ML-r2SCAN+rVV10 predicts that Sc$_3$Sn$_4$Bi$_3$Sb$_4$ (P4/mmm) has a ħω_p,min of 4.75 eV.